Machine-learning estimates, not calculations

At the ML-predicted HSE06 level, a complex of substitutional arsenic on the oxygen sublattice and an extra, interstitial iron atom in monoclinic HfO2 shows a neutral-state association energy of 2.11 eV.
According to ML-estimated HSE06, Si on Al's site next to W on Al's site in sapphire (Al2O3) has an equilibrium binding energy at mid-gap of -0.31 eV.
According to ML-estimated HSE06, the C_As-Y_Ga pair in zinc-blende GaAs (F-43m) has a binding energy for all-neutral constituents of 0.31 eV.
According to ML-estimated HSE06, the Ti_In substitutional defect adjacent to the N-on-O substitution in bixbyite In2O3 (remark: shallow levels aren't counted) has a transition level above valence band (+3/+2) of 1.17 eV.